According to ML-r2SCAN+rVV10, the (10-10) surface of MgPdBi (space group P63/mmc) has a work function of 4.17 eV.
At the ML-r2SCAN+rVV10 level, Rb₂ZnSnTe₄ (space group C2/c) shows an εs of 10.5.